Machine-learning estimates for possibly hypothetical materials

* Cu (110)/monolayer GeS junction: ML-r2SCAN+rVV10 with HSE06 band edges (remark: this method failed a lab check) electron barrier 0.91 eV
* monolayer SnSe2 on CuZn(110): ML-r2SCAN+rVV10 with HSE06 band edges (remark: this method failed a lab check) electron barrier 0.28 eV
* monolayer GeSe on Sn(101): ML-r2SCAN+rVV10 with HSE06 band edges (remark: this method failed a lab check) electron barrier 0.93 eV
* monolayer HfSe2 on Cd(0001): ML-r2SCAN+rVV10 with HSE06 band edges (remark: this method failed a lab check) electron barrier 0.18 eV
* RuO₂ (110)/monolayer h-BN junction: ML-r2SCAN+rVV10 with HSE06 band edges (remark: this method failed a lab check) electron barrier 3.91 eV
* Zn (0001)/monolayer PtTe₂ junction: ML-r2SCAN+rVV10 with HSE06 band edges (remark: this method failed a lab check) electron barrier 0.60 eV
* monolayer SnS2 on Al(111): ML-r2SCAN+rVV10 with HSE06 band edges (remark: this method failed a lab check) electron barrier 0.88 eV
* Pt (100)/monolayer WSi₂N₄ junction: ML-r2SCAN+rVV10 with HSE06 band edges (remark: this method failed a lab check) electron barrier 1.91 eV
* monolayer PbI2 on Cu(111): ML-r2SCAN+rVV10 with HSE06 band edges (remark: this method failed a lab check) electron barrier -0.14 eV
* AuAl₂ (111)/monolayer GeS junction: ML-r2SCAN+rVV10 with HSE06 band edges (remark: this method failed a lab check) electron barrier 0.96 eV
* monolayer MoTe2 on VSe2: ML-r2SCAN+rVV10 with HSE06 band edges (remark: this method failed a lab check) electron barrier 1.18 eV
* Pt₃Sn (111)/monolayer MoSi₂N₄ junction: ML-r2SCAN+rVV10 with HSE06 band edges (remark: this method failed a lab check) electron barrier 0.95 eV